A fitted model's guesses for known or invented materials (not first-principles results).

[ML-DFT-r2SCAN] Zr6PdIr (Pm-3): universal anisotropy index = 1.10